BaHfxTi1−xO3 (x = 0.25)/SrHfO3 heterojunction, (001) orientation, at the in-plane lattice constant of AgNbO3 / an ML model of a dielectric-dependent hybrid + spin-orbit coupling (remark: this method failed a lab check) / conduction band offset E_c(second layer) − E_c(first layer) 2.43 eV
BaSnxTi1−xO3 (x = 0.5)/NaNbO3 heterojunction, (001) orientation, at the in-plane lattice constant of Sr0.5Pb0.5HfO3 / an ML model of a dielectric-dependent hybrid + spin-orbit coupling (remark: this method failed a lab check) / conduction band offset E_c(second layer) − E_c(first layer) -1.36 eV
PbHfO3/SrHfxSn1−xO3 (x = 0.5) heterojunction, (001) orientation, at the in-plane lattice constant of Ba0.5Pb0.5Zr0.5Sn0.5O3 / an ML model of a dielectric-dependent hybrid + spin-orbit coupling (remark: this method failed a lab check) / conduction band offset E_c(second layer) − E_c(first layer) 1.79 eV
SrZrxHf1−xO3 (x = 0.75)/BaxSr1−xHfO3 (x = 0.5) heterojunction, (001) orientation, at the in-plane lattice constant of BaZrO3 / an ML model of a dielectric-dependent hybrid + spin-orbit coupling (remark: this method failed a lab check) / conduction band offset E_c(second layer) − E_c(first layer) 0.08 eV
β-(AlxGa1−x)2O3 (x = 0.75)/β-Ga2O3 heterojunction, (010) orientation, at the in-plane lattice constant of β-In0.25Ga1.75O3 / an ML model of a dielectric-dependent hybrid + spin-orbit coupling (remark: this method failed a lab check) / conduction band offset E_c(second layer) − E_c(first layer) -1.40 eV
PbTiO3/NaTaxSb1−xO3 (x = 0.25) heterojunction, (001) orientation, at the in-plane lattice constant of Ba0.5Pb0.5TiO3 / an ML model of a dielectric-dependent hybrid + spin-orbit coupling (remark: this method failed a lab check) / conduction band offset E_c(second layer) − E_c(first layer) -0.27 eV
BaSn0.75Ti0.25O3/PbSnO3 on PbSnO3(001) / an ML model of a dielectric-dependent hybrid + spin-orbit coupling (remark: this method failed a lab check) / conduction band offset E_c(second layer) − E_c(first layer) -0.59 eV
K0.5Ag0.5Ta0.5Nb0.5O3/PbZr0.25Ge0.75O3 on KNbO3(001) / an ML model of a dielectric-dependent hybrid + spin-orbit coupling (remark: this method failed a lab check) / conduction band offset E_c(second layer) − E_c(first layer) 0.49 eV
β-AlInxGa1−xO3 (x = 0.25)/β-Al1.5In0.25Ga0.25O3 heterojunction, (010) orientation, at the in-plane lattice constant of β-Ga2O3 / an ML model of a dielectric-dependent hybrid + spin-orbit coupling (remark: this method failed a lab check) / conduction band offset E_c(second layer) − E_c(first layer) 0.35 eV
LaScO3/NaSbO3 on NdGaO3(001) / an ML model of a dielectric-dependent hybrid + spin-orbit coupling (remark: this method failed a lab check) / conduction band offset E_c(second layer) − E_c(first layer) -3.55 eV
β-Al1.25In0.5Ga0.25O3/β-(AlxGa1−x)2O3 (x = 0.75) heterojunction, (−201) orientation, at the in-plane lattice constant of β-Ga2O3 / an ML model of a dielectric-dependent hybrid + spin-orbit coupling (remark: this method failed a lab check) / conduction band offset E_c(second layer) − E_c(first layer) 0.58 eV
KTaO3/Sr0.5Pb0.5Zr0.5Sn0.5O3 heterojunction, (001) orientation, at the in-plane lattice constant of Ba0.5Pb0.5TiO3 / an ML model of a dielectric-dependent hybrid + spin-orbit coupling (remark: this method failed a lab check) / conduction band offset E_c(second layer) − E_c(first layer) 1.31 eV